{"compound": "scandium tungsten nitride ScWN3", "space_group": "P1, triclinic", "method": "ML-DFT (r2SCAN)", "piezoelectric voltage constant g_33 maximized over crystal orientation [mV m/N]": 56}
{"compound": "BaH4TeO6", "space_group": "Pna21, orthorhombic", "method": "ML-r2SCAN+rVV10", "predicted derivative of the band gap with respect to ln V [eV]": -2.35}
{"compound": "Y-Ru-Al compound Y2Ru2Al", "space_group": "Immm, orthorhombic", "method": "ML-DFT (r2SCAN)", "unscreened plasma energy (minimum over polarisation directions) [eV]": 3.16}
{"compound": "CaSeO3", "space_group": "Cc, monoclinic", "method": "ML-DFT (r2SCAN)", "Young's modulus [GPa]": 60}
{"compound": "Al3Sc3C2S5", "space_group": "P63/mmc, hexagonal", "method": "ML-r2SCAN shifted to the HSE06 gap", "birefringence value (Δn) at λ = 589 nm": 0.29}
{"compound": "MgCo3Si4O12", "space_group": "P1", "method": "ML-r2SCAN+U", "magnon bandwidth W [meV]": 5.6}
{"compound": "Y2Zn7In", "space_group": "Cmcm", "method": "ML-DFT (r2SCAN)", "R at λ = 633 nm [%]": 54.8}
{"compound": "ZrCo3Ga2", "space_group": "P6/mmm", "method": "ML-DFT (r2SCAN)", "stiffness coefficient c44 [GPa]": 71.6}
{"compound": "HfCr7Co16Si8", "space_group": "Fm-3m", "method": "ML-DFT (r2SCAN)", "abs(P(E_F)) [%]": 100.0}
{"compound": "Hf-Zr-Ta-Pt compound Hf8Zr3TaPt5", "space_group": "C2/m, monoclinic", "method": "ML-DFT (r2SCAN)", "ρλ along the worst axis [×10⁻¹⁶ Ω m²]": 33.1}
{"compound": "silver zinc fluoride Ag3ZnF8", "space_group": "P1, triclinic", "method": "ML-hybrid DFT (HSE06)", "optical birefringence": 0.411}
{"compound": "Sn4Cd2Sc4C2S5", "space_group": "C2/m, monoclinic", "method": "ML-DFT (r2SCAN)", "ρλ along the worst axis [×10⁻¹⁶ Ω m²]": 230}